# Surrogate-model predictions for possibly hypothetical materials

a-(In₂O₃)₀.₂₅₈(SnO₂)₀.₄₉₁(ZnO)₀.₂₅₂ | ML-r2SCAN+rVV10 (remark: a learned potential made the glass) | mass density (ρ): 6.6 g/cm³
amorphous Sc60Al25Ti15 oxide | ML-r2SCAN+rVV10 (remark: a learned potential made the glass) | mass density (ρ): 3.7 g/cm³
a-As₉Te₃₈Se₅₃ | ML-r2SCAN+rVV10 (remark: a learned potential made the glass) | mass density (ρ): 5.0 g/cm³
amorphous Cr90B8Y2 | ML-r²SCAN (remark: a learned potential made the glass) | mass density (ρ): 6.5 g/cm³
a-(HfO₂)₀.₈₇₆(Al₂O₃)₀.₀₉(Y₂O₃)₀.₀₃₄ | ML-r2SCAN+rVV10 (remark: a learned potential made the glass) | mass density (ρ): 8.5 g/cm³
a-Ta₇₆N₂₄ | ML-r²SCAN (remark: a learned potential made the glass) | mass density (ρ): 15.2 g/cm³
amorphous Al37La30Hf17Si16 oxide | ML-r2SCAN+rVV10 (remark: a learned potential made the glass) | mass density (ρ): 5.3 g/cm³
amorphous Zn74S18Hf8 oxide | ML-r2SCAN+rVV10 (remark: a learned potential made the glass) | mass density (ρ): 5.4 g/cm³
a-(ZrO₂)₀.₅₅(HfO₂)₀.₃₇(SrO)₀.₀₈ | ML-r2SCAN+rVV10 (remark: a learned potential made the glass) | mass density (ρ): 6.8 g/cm³
amorphous Si68Mg22B10 oxynitride with 38% N | ML-r2SCAN+rVV10 (remark: a learned potential made the glass) | mass density (ρ): 2.7 g/cm³
a-(SiO₂)₀.₆₆(TeO₂)₀.₃₄ | ML-r2SCAN+rVV10 (remark: a learned potential made the glass) | mass density (ρ): 3.5 g/cm³
a-(K₂O)₀.₇₀₉(ZrO₂)₀.₂₉₁ | ML-r2SCAN+rVV10 (remark: a learned potential made the glass) | mass density (ρ): 3.4 g/cm³
a-Ti₈₁N₁₉ | ML-r²SCAN (remark: a learned potential made the glass) | mass density (ρ): 4.7 g/cm³
Al₇₀Ta₁₂Si₅B₁₃ amorphous alloy | ML-r²SCAN (remark: a learned potential made the glass) | mass density (ρ): 5.0 g/cm³
Fe₄₉Co₃₉B₁₂ amorphous alloy | ML-r²SCAN (remark: a learned potential made the glass) | mass density (ρ): 7.9 g/cm³
amorphous Si61Mg39 oxynitride with 59% N | ML-r2SCAN+rVV10 (remark: a learned potential made the glass) | mass density (ρ): 2.9 g/cm³
amorphous In37Si33Sn30 oxide | ML-r2SCAN+rVV10 (remark: a learned potential made the glass) | mass density (ρ): 5.3 g/cm³
a-Sn₁₅Zr₈Te₆₀S₁₇ | ML-r2SCAN+rVV10 (remark: a learned potential made the glass) | mass density (ρ): 5.4 g/cm³
amorphous Al83Fe11Zn6 oxynitride with 25% N | ML-r2SCAN+rVV10 (remark: a learned potential made the glass) | mass density (ρ): 3.4 g/cm³
a-(SiO₂)₀.₈₃₉(GeO₂)₀.₁₂₄(La₂O₃)₀.₀₃₆ | ML-r2SCAN+rVV10 (remark: a learned potential made the glass) | mass density (ρ): 2.7 g/cm³
Cu₇₂Y₂₈ amorphous alloy | ML-r²SCAN (remark: a learned potential made the glass) | mass density (ρ): 7.0 g/cm³
amorphous Ge22S34Se32Te12 | ML-r2SCAN+rVV10 (remark: a learned potential made the glass) | mass density (ρ): 3.7 g/cm³
a-(In₂O₃)₀.₂₄₂(ZnO)₀.₄₁(SnO₂)₀.₁₈₆(WO₃)₀.₁₆₁ | ML-r2SCAN+rVV10 (remark: a learned potential made the glass) | mass density (ρ): 6.6 g/cm³
amorphous Al85Ti9Ta6 oxide | ML-r2SCAN+rVV10 (remark: a learned potential made the glass) | mass density (ρ): 3.7 g/cm³
a-(TeO₂)₀.₇₁₄(SiO₂)₀.₂₈₁(Al₂O₃)₀.₀₀₅ | ML-r2SCAN+rVV10 (remark: a learned potential made the glass) | mass density (ρ): 4.8 g/cm³
a-Ca₁₀Ge₂₄Te₄₈Se₁₈ | ML-r2SCAN+rVV10 (remark: a learned potential made the glass) | mass density (ρ): 5.0 g/cm³
a-(In₂O₃)₀.₂₇₁(ZnO)₀.₃₅₇(Ga₂O₃)₀.₁₅₇(SnO₂)₀.₂₁₄ | ML-r2SCAN+rVV10 (remark: a learned potential made the glass) | mass density (ρ): 6.3 g/cm³
Zr₅₃Hf₂₉P₁₈ amorphous alloy | ML-r²SCAN (remark: a learned potential made the glass) | mass density (ρ): 8.5 g/cm³
amorphous As43Te57 | ML-r2SCAN+rVV10 (remark: a learned potential made the glass) | mass density (ρ): 5.4 g/cm³
a-(MgO)₀.₆₅₄(Al₂O₃)₀.₂₃₅(SiO₂)₀.₁₁₁ | ML-r2SCAN+rVV10 (remark: a learned potential made the glass) | mass density (ρ): 3.0 g/cm³
silicon boron aluminum oxynitride glass (B/(Si+B+Al) = 0.21, Al/(Si+B+Al) = 0.06, N/(N+O) = 0.23) | ML-r2SCAN+rVV10 (remark: a learned potential made the glass) | mass density (ρ): 2.3 g/cm³
a-Ga₂₂W₆S₇₂ | ML-r2SCAN+rVV10 (remark: a learned potential made the glass) | mass density (ρ): 3.1 g/cm³